MgAuGa [P6̄2m] by ML-DFT-PBEsol => electron-phonon resistivity at 300 K 14.6 μΩ cm
BaNiSi [P4/nmm] by ML-DFT (r2SCAN) => bulk modulus K 26.7 GPa